crystal  symmetry  case  theory  formation energy [eV]
Ba4GeTe2  I-42d  neutral Te vacancy defect, tellurium-rich environment  ML-r²SCAN  4.51
C2H7N5O4  P2_1/c  neutral O vacancy defect, oxygen-rich environment  ML-r²SCAN  1.21
Ca4S3  I-43d  neutral Ca vacancy defect, calcium-rich environment  ML-r²SCAN  0.63
Zn5TeO4  I-4m2  neutral O vacancy defect, oxygen-rich environment  ML-r²SCAN+rVV10  3.86